Hf2BeRh [Fm-3m], (211) surface | ML-r²SCAN | E_surf: 1.80 J m-2
AuIn7Se20(001) slab [Cm] | ML-r²SCAN+rVV10 | E_surf: 0.18 J m-2
Gd4IrMoO12(100) slab [P-1] | ML-r²SCAN | E_surf: 0.96 J m-2
niobium mononitride(101) slab [Cmcm] | ML-r²SCAN | E_surf: 2.01 J m-2